Estimated by a model fitted to DFT

| crystal | symmetry | system | functional | remark | result |
|---|---|---|---|---|---|
| germanium | - | one Mn atom in an interstitial position and the Sn_Ge substitutional defect on neighbouring sites | ML-predicted HSE06 | - | binding energy evaluated at the valence band's top 0.07 eV |
| wurtzite AlN | - | Cl on the N sublattice immediately neighbouring substitutional Zr on the Al site | surrogate HSE06 | shallow levels aren't counted | E(+1/0) − E_VBM 5 eV |
| 4H-carborundum | - | Sc dopant on a C site neighboring a vanadium dopant on a Si site | ML-predicted HSE06 | - | pair binding energy (positive means attraction) for (Sc$_{\mathrm{C}}$-vanadium$_{\mathrm{Si}}$)$^{3+}$ from Sc$_{\mathrm{C}}^{2+}$ + vanadium$_{\mathrm{Si}}^{+}$ 0.62 eV |
| HfO2 | Pca21 | P on Hf's site next to interstitial H | ML-HSE06 | shallow levels aren't counted | ε(0/-2) referenced to the valence band edge 4.59 eV |
| θ-Al2O3 | - | vacant oxygen site beside substitutional tantalum on the aluminum sublattice | ML-estimated HSE06 | shallow levels aren't counted | thermodynamic charge transition level (0/-1) from the valence band 5.88 eV |
| alpha-SnO | P4/nmm | interstitial H in the first coordination shell of the N-on-O substitution | surrogate HSE06 | - | binding energy, neutral complex from neutral partners 1.61 eV |
| cubic Sc2O3 | Ia-3 | K_Sc substitutional defect paired with As at a site normally held by O at nearest-neighbour distance | ML-predicted HSE06 | shallow levels aren't counted | transition level above valence band (+1/-1) 2.81 eV |
| baddeleyite (ZrO2) | - | nearest-neighbor pair of a missing oxygen atom and iodine on the oxygen site | ML-HSE06 | shallow levels aren't counted | +5/+3 level, VBM-referenced 0.37 eV |
| rutile TiO2 | - | nearest-neighbour configuration of one K atom in an interstitial position and the Nb-on-Ti substitution | ML-HSE06 | - | energy gain upon Nb_Ti(0) + K_i(+1) → Nb_Ti–K_i(+1) -0.02 eV |
| wurtzite GaN | P63mc | Fe in place of one Ga atom paired with W on the Ga site | estimated HSE06 | - | energy gain upon Fe_Ga(0) + W_Ga(+3) → Fe_Ga–W_Ga(+3) -0.05 eV |
| zinc-blende InP | - | Ga on P's site next to interstitial H | ML-HSE06 | - | association energy for Ga_P(-2) + H_i(+1) → Ga_P–H_i(-1) 1.37 eV |
| α-quartz SiO2 | - | Na at a site normally held by Si paired with the Fe interstitial at nearest-neighbour distance | ML-predicted HSE06 | shallow levels aren't counted | transition level for +1/0 relative to the VBM 2.36 eV |
| La2O3 | P-3m1 | interstitial tantalum diffusion, hexagonal, charge +2 | ML-predicted HSE06 | - | rate-limiting migration barrier 1.75 eV |
| ZnO | P63mc | arsenic migration by the vacancy mechanism, wurtzite, on O's site, paired with a vacancy of O, charge -1 | estimated r2SCAN | - | rate-limiting migration barrier 2.8 eV |
| diamond cubic Si | - | N_i interstitial beside a V_Si vacancy | ML-predicted HSE06 | - | binding energy of the complex formed via v_Si(0) + N_i(0) → v_Si–N_i(0) 2.83 eV |
| hafnon, HfSiO4 | - | vacancy on the Si site beside a V_Hf vacancy | ML-estimated HSE06 | - | binding energy (positive if they attract) (between neutral defects) 1.87 eV |
| cuprite Cu2O | - | Cr atom at an interstitial site [+3] | surrogate HSE06 | - | activation energy for migration 0.78 eV |
| bixbyite Y2O3 | - | -1 state of Ga on interstitial sites | ML-estimated r2SCAN | - | energy barrier for diffusion (excluding formation) 1.03 eV |
| crystalline InGaZnO4, with Ga and Zn ordered in rows | - | zirconium atom occupying an indium site next to a hydrogen atom at an interstitial site | surrogate HSE06 | - | pair binding energy for a Fermi level at the conduction band's bottom -0.15 eV |
| zinc-blende ZnS | F-43m | chlorine atom occupying a sulfur site paired with a nitrogen atom occupying a sulfur site | surrogate HSE06 | - | binding energy (positive if they attract) (Cl_S(+1) + N_S(-1) → Cl_S–N_S(0)) 0.54 eV |
| ZnSe | F-43m | interstitial W diffusion, zinc-blende, charge +4 | ML-predicted HSE06 | - | energy barrier for diffusion (excluding formation) 1.61 eV |
| Hf0.5Zr0.5O2 in hafnia's polar orthorhombic form, with Hf and Zr in alternate (001) planes | - | N substituting for O adjacent to I at a site normally held by O | ML-HSE06 | shallow levels aren't counted | ε(+2/0) referenced to the valence band edge 2.1 eV |
| zinc-blende BAs | - | 1NN complex of Cl at an interstitial site with the Na_i defect | estimated HSE06 | - | complex binding energy with E_F at the conduction band's bottom 0.96 eV |
| bixbyite In2O3 | - | C substituting O and migrating via a O vacancy with charge 0 | ML-HSE06 | - | energy barrier for diffusion (excluding formation) 2.11 eV |